# Machine-learning estimates (not simulated directly)

Compound & Symmetry & System & Functional & Remark & VBM depth below vacuum [eV] \\
\hline
C7H8ClNO3S & Cc & (22-1) surface, from the bulk band edges & ML-DFT-HSE06 & - & 7.0 \\
Mn2Co3O8(310) surface & C2/m & from the bulk band edges & ML-r²SCAN+U & - & 6.3 \\
Sc3BeInS7(10-10) surface & P63 & from the bulk band edges & ML-DFT-HSE06 & - & 6.4 \\
K3GaS3 & P21/c & (100) surface, from the bulk band edges & ML-DFT-HSE06 & - & 4.6 \\
LiLaMo2O8(11-2) surface & P-1 & from the bulk band edges & ML-DFT-r2SCAN & - & 7.9 \\
SmSiO3(100) surface & Pnma & from the bulk band edges & ML-DFT-HSE06 & 4f levels left out & 5.3 \\
BaCrO4 & I41/a & (001) surface, from the bulk band edges & ML-DFT-r2SCAN & - & 7.1 \\
K6FeSe4 & P63mc & (11-20) surface, from the bulk band edges & ML-r²SCAN+rVV10 & - & 2.2 \\
Rb3InSe3(20-1) surface & C2/m & from the bulk band edges & ML-DFT-HSE06 & - & 4.3 \\
KLaO2 & R-3m & (01-11) surface, from the bulk band edges & ML-DFT-r2SCAN & - & 3.9 \\
CaPtSiO5 & P212121 & (102) surface, from the bulk band edges & ML-r²SCAN+rVV10 & - & 6.4 \\
Ca3TaN3 & Cmcm & (130) surface, from the bulk band edges & ML-DFT-HSE06 & - & 3.0 \\
La3Ge6N11(110) surface & P4bm & from the bulk band edges & ML-DFT-HSE06 & - & 4.3 \\
Ra4SrZr5O15(0001) surface & R-3m & from the bulk band edges & ML-DFT-r2SCAN & - & 4.2 \\
IrOsSbTeSeS(010) surface & Pc & from the bulk band edges & ML-DFT-HSE06 & - & 5.4 \\
MnZnF6·4H2O(001) surface & P21/c & from the bulk band edges & ML-r²SCAN+rVV10 & - & 6.3 \\
Tl4Ta2O11(110) surface & P-1 & from the bulk band edges & ML-r²SCAN+rVV10 & - & 6.6 \\
MnIn2Cl4(010) surface & Pbam & from the bulk band edges & ML-r²SCAN+rVV10 & - & 5.1 \\
ordered Cd0.25Zn1.75As2O7(101) surface & P21 & from the bulk band edges & ML-DFT-HSE06 & - & 9.0 \\
CuSnO2 & R-3 & (11-23) surface, from the bulk band edges & ML-DFT-HSE06 & - & 5.4 \\
NaPrZrO4(100) surface & P4/nmm & from the bulk band edges & ML-DFT-HSE06 & 4f levels left out & 5.6 \\
Ca2ZrPbS6(100) surface & Pm-3m & from the bulk band edges & ML-r²SCAN+U & - & 5.5 \\
Sr2Cd(PO4)2(001) surface & C2/m & from the bulk band edges & ML-DFT-r2SCAN & - & 6.5 \\
CrSnSiO6(100) surface & P42nm & from the bulk band edges & ML-r²SCAN+U & - & 7.6 \\
TlLiS(101) surface & Pnma & from the bulk band edges & ML-DFT-r2SCAN & - & 4.1 \\
GeSi2N2(110) surface & Cmc21 & from the bulk band edges & ML-DFT-r2SCAN & - & 5.3 \\
UTl2SnS4(001) surface & P2/m & from the bulk band edges & ML-r²SCAN+rVV10 & - & 3.9 \\
Li2GeTeO6 & P-31c & (11-24) surface, from the bulk band edges & ML-DFT-r2SCAN & - & 8.0 \\
ordered Rb0.5K0.5NaS(101) surface & P4mm & from the bulk band edges & ML-r²SCAN+rVV10 & - & 3.4 \\
Pm2(HPO3)3 & P63/m & (10-11) surface, from the bulk band edges & ML-DFT-r2SCAN & 4f levels left out & 7.4 \\
CdBeS2(111) surface & P-4m2 & from the bulk band edges & ML-DFT-r2SCAN & - & 6.2 \\
Mg7Zn21Cd8O36 & Pmm2 & (100) surface, from the bulk band edges & ML-DFT-HSE06 & - & 6.5 \\